ML-RPBE gives a (010)-oriented surface of Sc-V-Ru compound ScVRu in Cmcm, #63 an adsorption energy of O by RPBE of -2.64 eV.
ML-r2SCAN meta-GGA predicts that the scandium chromium sulfide Sc3CrS6 in Pnnm, #58 has a hole mass of 0.87 m_e.
ML-r2SCAN+rVV10 predicts that Li(110) on K-ended KMgF3(001) (cubic perovskite structure) (remark: this method failed a lab check) has a work of separation of 0.29 J/m².
ML-r2SCAN meta-GGA gives MoAs in Pnma a plasma frequency of 3.07 eV.
an ML model of a dielectric-dependent hybrid+SOC predicts that the BaTiO3–KSbO3 heterointerface, (001) orientation, at the in-plane lattice constant of LSAT (remark: this method failed a lab check) has a hole barrier from the first layer into the second of 0.88 eV.
ML-r2SCAN meta-GGA predicts that an amorphous SiO2/HfO2 stack with an oxide layer whose cations are 75% thorium and 25% lanthanum (remark: a learned potential made the glass; this method failed a lab check; the HfO2 is largely crystalline) has a threshold shift of -0.457 V.
ML-r2SCAN meta-GGA predicts that the Ac-Ag-Tl compound AcAg4Tl in F-43m, #216 has a predicted band gap of 0.00 eV.
ML-r2SCAN with HSE06 band edges gives a substitutional indium impurity at the tin site in terbium copper tin sulfide Tb3CuSnS7 in P63, #173 (remark: further charges may be stable; 4f levels left out) a transition level above valence band (0/-1) of 0.34 eV.
ML-r2SCAN meta-GGA gives ordered Mg1.5Zn3.5Cu in R-3m, #166 a plasma frequency of 5.93 eV.
ML-r2SCAN meta-GGA predicts that a (01-12)-oriented surface of EuGaB2O6 in R-3, #148 has an ionization potential of 7.18 eV.
ML-HSE06 hybrid DFT predicts that amorphous Ti0.46Si0.29Sc0.25Ox (remark: a learned potential made the glass) has a predicted gap with tail states of 4.34 eV.
ML-r2SCAN meta-GGA gives C35H38O5 in Cmc21, #36 a hole mass of 15.3 m_e.
ML-r2SCAN+rVV10 gives MgCd2Cu2S4 in C2 a predicted band gap of 0.89 eV.
ML-r2SCAN meta-GGA gives the zirconium–gallium anti-site defect pair in zirconium gallium germanide ZrGa2Ge in Cmcm, #63 (charge: 0) an energy to exchange two nearby atoms of 2.46 eV.
ML-r2SCAN meta-GGA gives Ag and S on each other's sites in Ag16S7 in Im-3m (charge: 0) an energy to exchange two nearby atoms of 1.82 eV.
ML-r2SCAN+U gives Po2TeO6 in P-1 a hole mass of 1.57 m_e.